- Si₀.₁₆As₀.₂₆Se₀.₅₈ glass: ML-r2SCAN+rVV10 (remark: a learned potential made the glass) Young's modulus 13.6 GPa
- HfSi₄Ta₂₂ (P4̄c2), (112) surface plane: ML-RPBE adsorption energy of N by RPBE -2.53 eV
- interface of In₀.₁₈₇₅Ga₀.₈₁₂₅As₀.₆₂₅Sb₀.₃₇₅ with AlₓGa₁₋ₓAs (x = 0.375) (substrate: InP(001)): ML-HSE06 + SOC (remark: this method failed a lab check) electron barrier from the first layer into the second 0.28 eV
- P63/mmc BaAgP(10-10) on F-43m GaAs(110): ML-r2SCAN+rVV10 (remark: this method failed a lab check) work of separation 0.63 J/m²
- ordered ZnGe₀.₅Si₀.₅As₂ (I4̄), neutral point defect V_As, As-rich limit: ML-r²SCAN formation energy 2.68 eV
- C₂CsGdO₆ (P1̄): ML-r2SCANh formation energy -2.33 eV per atom
- O₅RbSc₃ (R32), point defect Oᵢ: ML-r2SCAN with HSE06 band edges (remark: further charges may be stable) transition level above valence band (+1/0) 0.82 eV
- tetragonal MnIr (101)/cubic NaCl (100) stack: ML-r2SCAN+rVV10 with HSE06 band edges (remark: this method failed a lab check) electron barrier 2.49 eV
- BaCuSb₂ (P4/nmm), neutral point defect V_Cu, Cu-rich limit: ML-r2SCAN+rVV10 formation energy 0.24 eV
- Nb8W7 (P42/mnm), (221) surface: ML-r²SCAN surface energy 3.09 J/m²
- Au (111)/ML Bi₂Te₃ contact: ML-r2SCAN+rVV10 unrelaxed work of separation 0.75 J/m²
- B₁₃N₂ (R3̄m), (022̄1) surface plane: an ML model of the study of adsorption in HSE06+D4 (starting from r2SCAN's structures) adsorption energy of O by HSE06+D4 -1.78 eV
- RhRuP8F24 (R3m), (11-20) surface: ML-r2SCAN+rVV10 ionization energy 6.19 eV
- As₂SSr₄ (I4̄2d), evaluated at temperature T = 300 K: ML-r²SCAN isotopically pure lattice thermal conductivity 1.31 W/(m K)
- BrGeInS₂ (R3̄m), (0001) surface plane: ML-r2SCAN+rVV10 ionization energy 6.27 eV
- silicon lithium oxynitride glass (Li/(Si+Li) = 0.34, N/(N+O) = 0.31): ML-r²SCAN (remark: a learned potential made the glass) static dielectric constant 6.61